CuNiS2 in R3m / ML-DFT-r2SCAN / electron effective mass in the ab plane: 0.78 m0
K2SrSe2 in R-3m / ML-r²SCAN+rVV10 / electron effective mass in the ab plane: 0.31 m0